The following values are all machine-learning estimates of the named functional's results, rather than calculations or measurements. Some random noise has been added.

For the defect-defect binding energy of the nearest-neighbour configuration of a monovacancy and interstitial Cl in Ge (Fd-3m) (remark: all defects neutral), ML-estimated HSE06 yields 2.60 eV.
For the neutral-state binding energy for Re at a site normally held by Ge in the first coordination shell of the Sc interstitial in SiGe, ordered as zinc blende (the real alloy is random), the ML-estimated HSE06 value is 1.8 eV.
If you need the neutral-pair binding energy (positive when the pair is more stable than its separate neutral parts) for a defect pair in Ge with a substitutional Sn atom next to one Al atom in place of a host Ge atom, ML-estimated HSE06 gives 0.1 eV.
Note on the dopant-decorated vacancy AlNV in Ge (Fd-3m): full dissociation energy (cost of separating the cluster into a vacancy and individual dopants, all neutral) with ML-estimated HSE06 is 2.4 eV.
Within the ML-estimated HSE06 approximation, the pair binding energy (neutral charge states, negative if unbound) for substitutional Li on the Si site and the vanadium-on-Si substitution on neighbouring sites in SiGe takes the value about 1.5 eV.
Note on O at an interstitial site with an extra Al atom between lattice sites as its nearest neighbour in SiGe, ordered as zinc blende (the real alloy is random): pair stabilization energy (energy saved by combining two neutral defects into a neutral complex) with ML-estimated HSE06 is 1.1 eV.
ML-estimated HSE06 predicts the defect binding energy (pair and separate parts all uncharged, positive means bound) for the 1NN complex of interstitial Ru with a single Cu interstitial in Ge (Fd-3m) to be 0.8 eV.
According to ML-estimated HSE06, the capture energy (drop in energy on adding one neutral interstitial to the neutral cluster) for an extra B atom between lattice sites trapped by the Ga3V complex in germanium equals 5.33 eV.
What does ML-estimated HSE06 give for the neutral complex binding energy of a pair of adjacent defects in SiGe comprising Se at a site normally held by Si and a single W interstitial? about 0.47 eV.
Question: For the defect in Si (Fd-3m) made by adding a single C interstitial to the dopant-decorated vacancy Bi3V, what is the neutral-interstitial binding energy in ML-estimated HSE06? Answer: about 1.6 eV.
Within the ML-estimated HSE06 approximation, the binding energy (drop in energy from two distant neutral defects to one neutral pair) for substitutional N as a nearest neighbour of a substitutional Hf atom in Si takes the value about 2.16 eV.
Evaluating the binding energy (separated minus paired, all defects neutral) for interstitial Au and a single O atom replacing Si on neighbouring sites in Si with ML-estimated HSE06 gives 2.68 eV.
For the defect-pair binding energy for Ba substituting for Ge paired with an interstitial Ag atom at nearest-neighbour distance in germanium (remark: all defects neutral), the ML-estimated HSE06 value is 2.22 eV.
For the neutral binding energy (referenced to the two isolated neutral defects, positive if pairing is favoured) of silicon with a single Ag interstitial sitting right next to an extra Ni atom between lattice sites, ML-estimated HSE06 yields 0.7 eV.
For reference, the ML-estimated HSE06 pair binding strength (energy by which the neutral pair lies below its separate neutral constituents) for substitutional Mo on the Si site with a single Hf interstitial as its nearest neighbour in silicon is 2.5 eV.
Applied to the vacancy-centred Be2SiV cluster in germanium, ML-estimated HSE06 gives the total binding energy (neutral cluster relative to all its separate neutral parts, positive if bound) as 1.37 eV.
Q: What is the ML-estimated HSE06 neutral-pair binding energy for one W atom in an interstitial position paired with Ge on the Si sublattice at nearest-neighbour distance in Si? A: about -0.1 eV.
If you need the attachment energy (one extra neutral interstitial joining a neutral cluster, positive if bound) for the defect in Ge made by adding the Ni interstitial to a vacancy decorated with four Bi on adjacent substitutional sites, ML-estimated HSE06 gives 0.4 eV.
